Surrogate-model predictions

| crystal | method | remark | W_sep [J/m²] |
|---|---|---|---|
| rhombohedral Ni3Se2(10-11)/rhombohedral Ba2BiSbO6(01-12) junction | surrogate r2SCAN+rVV10 | this method failed a lab check: work of separation | 0.76 |
| C2/m TaAs2(10-1) on F-43m AgI(110) | surrogate r2SCAN+rVV10 | this method failed a lab check: work of separation | 0.42 |
| hexagonal CdSe(0001)A/trigonal BaMg2Bi2(0001) junction | surrogate r2SCAN+rVV10 | - | 0.92 |
| hexagonal Hf(0001)/orthorhombic SiS2(100) junction | surrogate r2SCAN+rVV10 | this method failed a lab check: work of separation | 2.38 |
| P6/mmm YSi2(11-20) on I-42d CaGeN2(110) | surrogate r2SCAN+rVV10 | this method failed a lab check: work of separation | 1.65 |
| P6/mmm NbAu2(10-10) on P4/nmm BiOCl(001) | surrogate r2SCAN+rVV10 | this method failed a lab check: work of separation | 1.46 |
| P-4m2 AlGaAs2(001) [zincblende (100)] on Pnma CaZrO3(010) | surrogate r2SCAN+rVV10 | - | 1.31 |
| Ir(001)–BaWO4(001) interface | surrogate r2SCAN+rVV10 | this method failed a lab check: a work of adhesion's change between two substrates | 1.07 |